Estimates for ideal, clean interfaces

estimated r²SCAN+rVV10 gives Fe(100) [Im-3m] with a ZrC(100) [Fm-3m] overlayer a work of separation of 2.99 J/m².

estimated r²SCAN+rVV10 gives Ti5Si3(10-10) [P63/mcm] with a W(100) [Im-3m] overlayer a work of separation of 5.08 J/m².

estimated r²SCAN+rVV10 predicts that HfZrO4(001) [P-1] [baddeleyite (001)] with a Ni2Si(100) [Pnma] overlayer (remark: this method failed a lab check: work of separation) has a work of separation of 1.82 J/m².

estimated r²SCAN+rVV10 gives SrZnO2(100) [Pnma] with a Co(111) [Fm-3m] overlayer (remark: this method failed a lab check: work of separation) a work of separation of 1.57 J/m².